Predictions of a model fitted to DFT for real and hypothetical materials:

ML-r2SCAN+rVV10 with HSE06 band edges run on SbSe2Cl2 in P-1, Se vacancy, in the growth that favours it most (remark: further charges may be stable) finished: E_form (EF at midgap) = 0.46 eV
ML-r2SCAN+rVV10 with HSE06 band edges run on Ge8Se7S in P-1, #2, interstitial magnesium atom, Δμ at the growth limit of lowest defect ΔHf (remark: further charges may be stable) finished: E_form (EF at midgap) = 2.36 eV
ML-r2SCAN with HSE06 band edges run on Sr4P6O19 in P-1, #2, bromine on the oxygen site, Δμ at the growth limit of lowest defect ΔHf (remark: further charges may be stable) finished: E_form (EF at midgap) = 1.96 eV
ML-r2SCAN+rVV10 with HSE06 band edges run on Ba2GaGeN in P21/m, #11, phosphorus on the nitrogen site, Δμ at the growth limit of lowest defect ΔHf (remark: further charges may be stable) finished: E_form (EF at midgap) = 0.95 eV